Surrogate-model predictions

baddeleyite-type HfO2, La on Hf's site next to interstitial N; ML-HSE06; binding energy with pair and constituents neutral: 2.55 eV